Calculated results with some random noise added

When substitutional P on the Si site and B at a site normally held by C on neighbouring sites in zinc-blende SiC is calculated with approximate HSE06, the +1/0 thermodynamic level below the CBM is 2.1 eV.

We ran approximate HSE06 on a nearest-neighbor pair of Ti replacing a Hf atom and a Si atom occupying a Hf site in monoclinic HfO2 (remark: the host may rearrange around Si_Hf–Ti_Hf(+2)) and found that its binding energy (positive if they attract) (Si_Hf(+1) + Ti_Hf(+1) → Si_Hf–Ti_Hf(+2)) is 0.7 eV.

We ran approximate HSE06 on the Al_Zr-Mg_Zr pair in monoclinic ZrO2 [P21/c] (remark: the host may rearrange around Al_Zr–Mg_Zr(0); the host may rearrange around Al_Zr–Mg_Zr(-1)) and found that its ε(0/-1) referenced to the valence band edge is 0.64 eV.